Predictions of a model fitted to DFT.

Q: What does ML-r2SCAN give for Bi3AlO6 (Cmc21)?
A: The mean longitudinal optical phonon energy is 49 meV.

Task: estimate the ML-r2SCAN+rVV10 and r2SCAN result for SrAlSiN3 (Cc).
Answer: mean longitudinal optical phonon energy 73 meV

Q: What does ML-r2SCAN give for ThPr2Se5 (Pnma)?
A: The mean longitudinal optical phonon energy is 24 meV.

Q: What does ML-r2SCAN give for SnHg2SiAs4 (I-4)?
A: The mean longitudinal optical phonon energy is 15 meV.

Q: What does ML-r2SCAN give for ZnCaOSe (Cc)?
A: The mean longitudinal optical phonon energy is 41 meV.

Q: What does ML-r2SCAN give for Li9AsP2 (Ibam)?
A: The mean longitudinal optical phonon energy is 42 meV.

Task: estimate the ML-r2SCAN result for GaCa3N3 (P6_3/m).
Answer: mean longitudinal optical phonon energy 62 meV

Task: estimate the ML-r2SCAN+rVV10 and r2SCAN result for WZr15O32 (P1).
Answer: mean longitudinal optical phonon energy 75 meV

Task: estimate the ML-r2SCAN result for CaBiGaB2O7 (Cmm2).
Answer: mean longitudinal optical phonon energy 58 meV

Q: What does ML-r2SCAN+rVV10 and r2SCAN give for ZnAlSe2 (P42/m)?
A: The mean longitudinal optical phonon energy is 34 meV.

Task: estimate the ML-r2SCAN+rVV10 and r2SCAN result for MnS2O8 (C2/m).
Answer: mean longitudinal optical phonon energy 72 meV

Task: estimate the ML-r2SCAN result for TlLiSe2 (Pna2_1).
Answer: mean longitudinal optical phonon energy 23 meV

Q: What does ML-r2SCAN give for Y(OH)2Cl (Pnma)?
A: The mean longitudinal optical phonon energy is 50 meV.

Q: What does ML-r2SCAN give for BaScF5 (P4/nmm)?
A: The mean longitudinal optical phonon energy is 45 meV.

Q: What does ML-r2SCAN give for Re2Mo3Ba3Cs2O20 (I-4)?
A: The mean longitudinal optical phonon energy is 29 meV.

Q: What does ML-r2SCAN give for SrSO3 (Pnma)?
A: The mean longitudinal optical phonon energy is 42 meV.